| compound | space group | case | functional | remark | result |
|---|---|---|---|---|---|
| Sn₆As₂Te₃I | #12 | - | ML-HSE06 | - | estimated band-gap energy 0.0 eV |
| BeAlSiAs₃ | #5 | silicon self-interstitial | ML-r2SCAN with HSE06 band edges | further charges may be stable | (+1/0) CTL above the VBM 1.0 eV |
| CsAgS | #63 | - | ML-r2SCAN | - | directionally averaged lattice thermal conductivity κ_l at 300 K for a monoisotopic composition (Peierls–Boltzmann equation, r2SCAN) 0.9 W m⁻¹ K⁻¹ |
| non-crystalline Zr₀.₅₈Hf₀.₁₇Mg₀.₁₅W₀.₁Ox | - | - | ML-r2SCAN+rVV10 | a learned potential made the glass | formation energy -3.4 eV/atom |
| Ac₂GeS₄ | #227 | - | ML-r2SCAN+rVV10 | - | average electron effective mass 0.7 mₑ |
| monolayer GaSe on HfSiS | - | - | ML-r2SCAN+rVV10 | - | work of separation without relaxation 0.3 J/m^2 |
| ScCrMnC | P4/nmm | (111) surface | ML-PBEsol | - | γ_surf 2.2 J/m^2 |
| ZnBi | Pm-3m | (111) surface | ML-r2SCAN | - | WF 4.3 eV |
| P4/nmm LaOBr(001) on I41/amd ZrSiO4(100) | - | - | ML-r2SCAN+rVV10 with HSE06 band edges | - | VBO (LaOBr − ZrSiO₄) 1.1 eV |
| stannous telluride (SnTe) | #160 | Sn_Te–Te_Sn double antisite, charge: 0 | ML-r2SCAN+rVV10 | - | site-exchange energy for two neighboring atoms 1.6 eV |
| PbZrₓTi₁₋ₓO₃ (x = 0.25)/BaₓCa₁₋ₓHfO₃ (x = 0.5) heterostructure, coherently strained to (001)-oriented PbHf₀.₂₅Sn₀.₇₅O₃ | - | - | an ML model of a dielectric-dependent hybrid+SOC | this method failed a lab check | VBO (PbZr₀.₂₅Ti₀.₇₅O₃ − Ba₀.₅Ca₀.₅HfO₃) 1.4 eV |
| cubic Co₂MnAl(110)/SiO₂(100) (I4̄2d) interface | - | - | ML-r2SCAN+rVV10 with HSE06 band edges | this method failed a lab check | electron Schottky barrier 3.2 eV |
| non-crystalline gallium boron oxynitride (Ga₀.₅₂B₀.₄₈O₀.₇₃₄N₀.₅₁) | - | - | ML-r2SCAN+rVV10 | a learned potential made the glass | density 3.8 g cm⁻³ |
| non-crystalline Se₀.₄₂Si₀.₂₄Ge₀.₁₉S₀.₁₅ | - | - | ML-r2SCAN+D3 | a learned potential made the glass | estimated band gap (tail states excluded) 2.0 eV |
| amorphous Ba90Li10 oxide | - | - | ML-r2SCAN+rVV10 | a learned potential made the glass | elastic modulus 36 GPa |
| C₁₃H₈I₂O | #37 | - | ML-r2SCAN+rVV10 | - | m_h* 5 mₑ |
| ScZrCoRh | #216 | (210) slab | ML-r2SCAN+rVV10 | - | γ_surf 2.3 J/m^2 |
| AuGaI4 | P2/c | Cd on Ga's site, in the growth that favours it most | ML-r2SCAN+rVV10 with HSE06 band edges | further charges may be stable | defect formation energy at mid-gap 0.4 eV |
| CsCuMoS4 | I-4 | neutral S vacancy, S-rich | ML-r2SCAN+rVV10 | - | defect formation enthalpy ΔH_f 2.7 eV |
| non-crystalline Se₀.₃₇Te₀.₃Si₀.₂₇Ge₀.₀₆ | - | - | ML-r2SCAN+D3 | a learned potential made the glass | formation energy -0.2 eV/atom |
| Au3Ir on amorphous SiO2 | - | - | ML-r2SCAN | a learned potential made the glass | ideal work of separation with unrelaxed surfaces 0.1 J/m^2 |
| Fm-3m TiC(100) on P63/mmc Zr3Al3C5(0001) | - | - | ML-r2SCAN+rVV10 | this method failed a lab check | separation work 2.6 J/m^2 |
| FeGaV₂O₈ | #2 | - | ML-r2SCAN+U | without LO-TO splitting | top zone-centre optical mode 945 cm^-1 |
| Sr2Ti7O16 | R-3 | - | ML-HSE06 | - | high-frequency dielectric constant 5.6 |
| strontium pyrotantalate (Sr₂Ta₂O₇) | #12 | oxygen self-interstitial, Δμ at the growth limit of lowest defect ΔH_f | ML-r2SCAN with HSE06 band edges | further charges may be stable | defect formation energy at mid-gap 1.4 eV |
| NaCuSi | #62 | neutral copper-site vacancy, Cu-rich limit | ML-r2SCAN | - | defect formation enthalpy ΔH_f 0.8 eV |
| Nd₂Co₃In₉ | #63 | - | ML-r2SCAN | - | free-carrier plasma frequency 2.4 eV |
| cadmium tetraphosphide (CdP₄) | #14 | carbon-on-phosphorus substitution | ML-HSE06 | further charges may be stable | (0/−1) CTL above the VBM 0.0 eV |
| Ir₃Ru on a-SiO₂ | - | - | ML-r2SCAN | a learned potential made the glass; this method failed a lab check | eWF 4.7 eV |
| 3C-metallic silver | - | dilute limit of Cu doping | ML-r2SCAN | - | heat of solution with respect to the pure elemental solute 0.4 eV |
| non-crystalline Sn₀.₆₅Al₀.₃₅Ox | - | - | an ML model of a learned potential | - | density 4.3 g cm⁻³ |
| Cu5Ag3Sn4Pd4 | P63/mcm | - | ML-r2SCAN | - | free-carrier plasma frequency 5.3 eV |